Throughout this document, values are a machine-learned model's estimates of what the named functional would produce, not calculations or measurements. Some random noise has been added.

Checked the ML-r2SCAN segregation energy (final minus initial energy as the dopant leaves the semiconductor interior for the best interface site) for substitutional Sb at the plane of contact between La5Si3 (relaxed from COD 1531377) and Ge(001) (remark: an idealized interface) and got -1.3 eV.
For the segregation energy (final minus initial energy as the dopant leaves the semiconductor interior for the best interface site) for an extra S atom between lattice sites located at the Si(001)/amorphous Zr0.6Tm0.4O1.54N0.17 boundary (remark: an idealized interface; a learned potential made the glass), the ML-r2SCAN value is -1.6 eV.
The predicted minimum segregation energy (interface minus semiconductor interior, at the most favourable site) for a single Pt interstitial at the junction of SrSi (relaxed from COD 1538529) and Si(110) (remark: an idealized interface), using ML-r2SCAN, is -3.03 eV.
The ML-r2SCAN functional places the interfacial segregation energy for substitutional Sb on the Si site at the interface that SiGe(001) forms with ScGa (remark: an idealized interface) at 0.2 eV.
Using ML-r2SCAN, we find that the dopant segregation energy (best interface site relative to the semiconductor interior, negative if the interface is preferred) for the Ga_Si substitutional defect where Ca5Ge3 meets Si(001) (remark: an idealized interface) is -1.2 eV.
Question: For substitutional N on the Si site at the Lu/SiGe(110) interface (remark: an idealized interface), what is the best-site segregation energy (interface minus semiconductor interior) in ML-r2SCAN? Answer: about -3.8 eV.
With ML-r2SCAN, the segregation energy per dopant atom for an interface between ZrGe2 and Si(001) containing the Mo interstitial (remark: an idealized interface) is -1.58 eV.
System: one S atom in an interstitial position located at the Si(110)/NbGe2 boundary (remark: an idealized interface); functional: ML-r2SCAN; bulk-to-interface segregation energy: about -2.78 eV.
[ML-r2SCAN] The interfacial segregation energy for Sn on the Si sublattice at the plane of contact between amorphous TaYO4 and Si(001) (remark: an idealized interface; a learned potential made the glass) is -0.44 eV.
With the ML-r2SCAN functional, the segregation energy for a single F interstitial at the plane of contact between amorphous Ti0.8Si0.2O2 and SiGe(001) (remark: an idealized interface; a learned potential made the glass) works out to -1.5 eV.
For reference, the ML-r2SCAN segregation energy (best interface site versus semiconductor bulk, negative values favour pile-up) for the Cu interstitial at the interface between amorphous Hf0.9Si0.1O1.45N0.36 and SiGe(001) (remark: an idealized interface; a learned potential made the glass) is -0.3 eV.
Method: ML-r2SCAN; property: best-site segregation energy; structure: substitutional Sb at an interface site in the PdCu3/SiGe(110) stack (remark: an idealized interface); value: -0.96 eV.
Entry for Bi on a host lattice site where ZrGe2 (C49) meets Ge(111) (remark: an idealized interface): ML-r2SCAN solute segregation energy (energy with the dopant at its preferred interface site less that with it in the semiconductor) = -1.6 eV.
Result for an interface between Y2In (relaxed from COD 1539401) and SiGe(001) containing the Sc_i defect (remark: an idealized interface), ML-r2SCAN level, segregation energy (minimum dopant energy over interface sites minus its energy within the semiconductor): -3.5 eV.
The ML-r2SCAN number for the dopant segregation energy (positive if the dopant prefers the semiconductor interior to every interface site) of amorphous Y0.8Al0.2O1.5 on Si(001) with Al on a host lattice site at the interface (remark: an idealized interface; a learned potential made the glass) is -0.48 eV.
For a system consisting of BaGe on Si(001) with one B atom in an interstitial position at the interface (remark: an idealized interface), the ML-r2SCAN bulk-to-interface transfer energy (dopant energy at the best interface site minus that in the semiconductor) is about -2.12 eV.
Note that the ML-r2SCAN interface segregation energy for the Ni3Sn4 (relaxed from COD 2106093)/Si(001) interface with substitutional Al (remark: an idealized interface) is -1.20 eV.
Evaluating the interface segregation energy (referenced to the dopant inside the semiconductor, negative if the best interface site attracts it) for the Ga_Si substitutional defect at the TaN/Si(111) interface (remark: an idealized interface) with ML-r2SCAN gives -0.8 eV.
